Surrogate-model predictions

Q: What does surrogate HSE06 give for the K interstitial adjacent to the K interstitial in m-HfO2 (remark: shallow levels aren't counted)?
A: The transition level above valence band (+2/0) is 5.17 eV.

Task: estimate the ML-HSE06 result for vanadium migration by the interstitial mechanism in SiC (P63mc) (4H, charge +1).
Answer: migration barrier 3.01 eV